Machine-learning estimates, not calculations

estimated r²SCAN+rVV10 predicts that L12-ordered CuAu3(111) covered by CrSi2-type TaGe2(0001) has an ideal work of separation of 2.6 J m-2. estimated r²SCAN+rVV10 predicts that t-ZrO2(100) covered by cubic BaMoO3(100) (remark: this method failed a lab check: work of separation) has an ideal work of separation of 1.8 J m-2.